Neural-network predictions for materials that may not exist

We ran ML-r²SCAN+rVV10 on cubic Pr4RuHg (F-43m, no. 216) and found that its shear modulus G is 20.4 GPa.
We ran ML-r²SCAN+rVV10 on monoclinic MgCeS3 (P21/m, no. 11) and found that its predicted electronic band gap is 0.80 eV.
When amorphous lanthanum silicon tantalum oxide (Si/(La+Si+Ta) = 0.23, Ta/(La+Si+Ta) = 0.23) is calculated with ML-r²SCAN+rVV10 (remark: a learned potential made the glass), the modulus of elasticity is 81 GPa.
When the dilute limit of W doping in rhombohedral lead (R-3m, no. 166) is calculated with ML-r²SCAN+rVV10, the enthalpy of dissolution of the solute from its elemental form is 3.58 eV.
When amorphous Sb79Al21 oxynitride with 29% N is calculated with ML-DFT (r2SCAN) (remark: a learned potential made the glass), the formation energy per atom is -1.47 eV atom⁻¹.
When Fm-3m YH2(111) on Fm-3m BaTe(100) is calculated with ML-r²SCAN+rVV10 with HSE06 band edges (remark: this method failed a lab check), the electron injection barrier is 0.07 eV.
When In0.25Al0.75N/Al0.125Ga0.875N on GaN(0001) is calculated with ML-HSE06 + SOC (remark: this method failed a lab check), the band offset CBM(Al0.125Ga0.875N) − CBM(In0.25Al0.75N) is 0.07 eV.
We ran an ML model of the study of adsorption in HSE06+D4 (starting from r²SCAN's structures) on the (0001) facet of hexagonal Cu5Te3 (P63/mmc, no. 194) and found that its H adsorption energy (HSE06+D4) is 0.42 eV.
We ran ML-hybrid DFT (HSE06) on orthorhombic Ca4AuSb3 (Pnma, no. 62) and found that its predicted electronic band gap is 0.69 eV.
We ran ML-hybrid DFT (HSE06) on trigonal CoPtRuO6 (P-31c, no. 163) and found that its predicted electronic band gap is 0.36 eV.
We ran ML-r²SCAN+rVV10 on monoclinic NaCaIn2(VO4)3 (C2/c, no. 15) and found that its E_form is -2.53 eV atom⁻¹.
When BiOBr monolayer supported on PdBi2 is calculated with ML-r²SCAN+rVV10 with HSE06 band edges (remark: this method failed a lab check), the electron injection barrier is -0.44 eV.
We ran ML-G0W0 with spin-orbit coupling on tetragonal La2Y4Hf3O15 (P-4, no. 81) and found that its predicted electronic band gap is 6.21 eV.
We ran ML-r²SCAN+rVV10 with HSE06 band edges on I-42d CdSiAs2(110) contacted by I4/mcm Zr2Si(211) (remark: this method failed a lab check) and found that its electron injection barrier is 0.57 eV.
We ran ML-r²SCAN+rVV10 with HSE06 band edges on R-3m NaScO2(0001) on R-3m KNdTe2(10-14) (remark: 4f levels left out) and found that its band offset VBM(NaScO2) − VBM(KNdTe2) is -0.67 eV.
When Na2MgSiTe3S (P1) is calculated with ML-HSE06+D3, the predicted electronic band gap is 2.62 eV.